A fitted model's guesses for real and hypothetical materials (not simulated directly).

We ran ML-r²SCAN+rVV10 on Ba<sub>2</sub>SnTeSe<sub>2</sub> (Pnma) and found that its estimated gap slope with log volume is 1.22 eV.